Estimates for ideal, clean interfaces

Ni(111) on TiO2(110) (brookite structure)
functional: estimated r2SCAN+rVV10
remark: this method failed a lab check: a work of adhesion's change between two substrates
W_sep: 1.11 J m⁻²

rock salt-type ZrN(001) covered by RuAl(110)
functional: estimated r2SCAN+rVV10
remark: this method has passed no lab check, and failed one on pairs that react
W_sep: 3.02 J m⁻²

cubic CoSi(111) on a M'-GdTaO₄(010) substrate
functional: estimated r2SCAN+rVV10
remark: this method failed a lab check: work of separation
W_sep: 1.16 J m⁻²

F-43m NiMnSb(110) on Pnma CoB(001)
functional: estimated r2SCAN+rVV10
W_sep: 3.12 J m⁻²

hexagonal Nb₃Se₄(101̄0) on a fcc Al(110) substrate
functional: estimated r2SCAN+rVV10
W_sep: 1.41 J m⁻²

ε-Cu₁₅Si₄(100) on a tetragonal Ta₄N₅(001) substrate
functional: estimated r2SCAN+rVV10
W_sep: 2.01 J m⁻²

hexagonal LiPd(101̄0) on a tetragonal Ba₃TiS₅(001) substrate
functional: estimated r2SCAN+rVV10
remark: this method failed a lab check: work of separation
W_sep: 1.02 J m⁻²

tetragonal Fe₂B(101) on an orthorhombic Hf₃AlN(001) substrate
functional: estimated r2SCAN+rVV10
W_sep: 3.92 J m⁻²

cubic ZrRu(100) on a PbFCl-type BaHCl(001) substrate
functional: estimated r2SCAN+rVV10
remark: this method failed a lab check: work of separation
W_sep: 0.95 J m⁻²

orthorhombic ScGe(001) on a layered LiNbO₂(0001) substrate
functional: estimated r2SCAN+rVV10
remark: this method failed a lab check: work of separation
W_sep: 0.93 J m⁻²

trigonal ZrSe₂(0001) on an orthorhombic Y₃TaO₇(110) substrate
functional: estimated r2SCAN+rVV10
W_sep: 0.49 J m⁻²

bcc Cr(110) on a tetragonal LaOBr(001) substrate
functional: estimated r2SCAN+rVV10
remark: this method failed a lab check: work of separation
W_sep: 0.59 J m⁻²